Machine-learning estimates, not calculations

## tetragonal pentaniobium trisilicide (110)/cubic lead selenide (110) interface
ML-predicted r2SCAN+rVV10 results
remark: this method failed a lab check: work of separation
ideal work of separation: 2.27 J/m^2

## Fm-3m Ac(111) on F-43m GaAs(111)B
ML-predicted r2SCAN+rVV10 results
remark: this method failed a lab check: work of separation
ideal work of separation: 2.24 J/m^2

## hexagonal Nb₂AlC (0001)/trigonal platinum diselenide (0001) interface
ML-predicted r2SCAN+rVV10 results
ideal work of separation: 2.63 J/m^2

## P4/nmm BaHBr(001) on Fm-3m KBr(110)
ML-predicted r2SCAN+rVV10 results
ideal work of separation: 0.3 J/m^2

## gallium oxide (112̄0) (corundum type) with a CuPd (110) overlayer
ML-predicted r2SCAN+rVV10 results
remark: this method failed a lab check: a work of adhesion's change between two substrates
ideal work of separation: 1.38 J/m^2

## cubic potassium tantalate (100)/tetragonal silver gallium sulfide (101) interface
ML-predicted r2SCAN+rVV10 results
ideal work of separation: 0.87 J/m^2

## orthorhombic CsS (011)/tetragonal zinc tin antimonide (101) interface
ML-predicted r2SCAN+rVV10 results
ideal work of separation: 0.41 J/m^2

## β-NaFeO2-type lithium gallate (010) with a bismuth (0001) overlayer
ML-predicted r2SCAN+rVV10 results
remark: this method failed a lab check: a work of adhesion's change between two substrates
ideal work of separation: 0.43 J/m^2

## Pbam Y4C5(100) on Fd-3m LaRu2(100)
ML-predicted r2SCAN+rVV10 results
ideal work of separation: 2.31 J/m^2

## tetragonal dinickel boride (101)/orthorhombic barium bromide (001) interface
ML-predicted r2SCAN+rVV10 results
remark: this method failed a lab check: work of separation
ideal work of separation: 0.77 J/m^2

## α-MoB-type molybdenum monoboride (110) with a lead (111) overlayer
ML-predicted r2SCAN+rVV10 results
remark: this method has passed no lab check, and failed one on pairs that react
ideal work of separation: 1.7 J/m^2

## tetragonal Ba₂OTe (001)/hexagonal SrIn₂P₂ (0001) interface
ML-predicted r2SCAN+rVV10 results
ideal work of separation: 0.66 J/m^2

## R-3m PdCoO2(01-12) on P-6m2 NbN(10-11)
ML-predicted r2SCAN+rVV10 results
ideal work of separation: 3.5 J/m^2

## Pnma GdScO3(100) on Pm-3m KTaO3(110)
ML-predicted r2SCAN+rVV10 results
ideal work of separation: 2.89 J/m^2

## cubic LaPd₃ (111)/hexagonal niobium nitride (101̄1) interface
ML-predicted r2SCAN+rVV10 results
ideal work of separation: 2.84 J/m^2

## cubic gold (100)/orthorhombic Ti₉Se₂ (100) interface
ML-predicted r2SCAN+rVV10 results
ideal work of separation: 4.03 J/m^2

## hexagonal carbon (0001)/tetragonal potassium tetrachloropalladate(II) (111) interface
ML-predicted r2SCAN+rVV10 results
remark: this method failed a lab check: work of separation
ideal work of separation: 0.18 J/m^2

## hexagonal Sc₅Ge₃ (101̄0)/cubic boron arsenide (110) interface
ML-predicted r2SCAN+rVV10 results
remark: this method failed a lab check: work of separation
ideal work of separation: 2.6 J/m^2

## cubic dirhodium phosphide (111)/cubic thallium bromide (110) interface
ML-predicted r2SCAN+rVV10 results
remark: this method failed a lab check: work of separation
ideal work of separation: 0.89 J/m^2

## P42/mnm IrO2(110) on Pna21 ZnCl2(110)
ML-predicted r2SCAN+rVV10 results
remark: this method failed a lab check: work of separation
ideal work of separation: 1.11 J/m^2

## rhombohedral PdCoO₂ (0001)/orthorhombic Cu₃Al (001) interface
ML-predicted r2SCAN+rVV10 results
ideal work of separation: 4.72 J/m^2

## rhombohedral RbHoO₂ (101̄1)/cubic rubidium oxide (111) interface
ML-predicted r2SCAN+rVV10 results
ideal work of separation: 0.47 J/m^2

## hexagonal AlTi₄N₃ (0001)/cubic gallium arsenide (111)A interface
ML-predicted r2SCAN+rVV10 results
remark: this method failed a lab check: work of separation
ideal work of separation: 2.99 J/m^2

## Fd-3m YNi2(100) on Pm-3m TbZn(100)
ML-predicted r2SCAN+rVV10 results
ideal work of separation: 3.34 J/m^2

## orthorhombic V₃B₄ (001)/cubic LiTl (100) interface
ML-predicted r2SCAN+rVV10 results
ideal work of separation: 2.33 J/m^2

## cubic Co₂MnSi (111)/cubic gold (111) interface
ML-predicted r2SCAN+rVV10 results
ideal work of separation: 3.1 J/m^2

## cubic trivanadium silicide (110)/tetragonal barium hydride bromide (001) interface
ML-predicted r2SCAN+rVV10 results
remark: this method failed a lab check: work of separation
ideal work of separation: 0.64 J/m^2

## cubic sodium (100)/cubic cobalt (110) interface
ML-predicted r2SCAN+rVV10 results
ideal work of separation: 1.32 J/m^2

## Im-3m Li(110) on F-43m AlSb(110)
ML-predicted r2SCAN+rVV10 results
remark: this method failed a lab check: work of separation
ideal work of separation: 1.33 J/m^2

## Fm-3m Au(111) on I41/amd YSi2(001)
ML-predicted r2SCAN+rVV10 results
ideal work of separation: 2.27 J/m^2

## I4/mmm WSi2(110) on I4/mmm Tb2O2Te(103)
ML-predicted r2SCAN+rVV10 results
remark: this method failed a lab check: work of separation
ideal work of separation: 1.49 J/m^2

## tetragonal chromium dioxide (101)/cubic potassium (110) interface
ML-predicted r2SCAN+rVV10 results
ideal work of separation: 2.2 J/m^2